Machine-learning estimates, not calculations

1. m-ZrO2, one Si atom in place of a host Zr atom and Mn at an interstitial site side by side: ML-predicted HSE06 (remark: shallow levels aren't counted) +4/+3 level, VBM-referenced 1.31 eV
2. crystalline InGaZnO4, with Ga and Zn ordered in rows, Ge replacing a Ga atom next to Si on the O site: surrogate HSE06 (remark: shallow levels aren't counted) energy of the +7/+5 transition above the valence band top 0.63 eV